Estimated by a model fitted to DFT

Task: estimate the estimated HSE06 result for the Kᵢ–Naᵢ pair in C (carbon) in Fd3̄m, no. 227 (remark: shallow levels aren't counted).
Answer: transition level above valence band (+2/0) 4.65 eV